Learned estimates of DFT results for possibly hypothetical materials

When monoclinic Y6AlCu3SiO14 (C2/c) is calculated with ML-r²SCAN with spin–orbit coupling, the conduction spin splitting coefficient α is 0.0000 eV Å.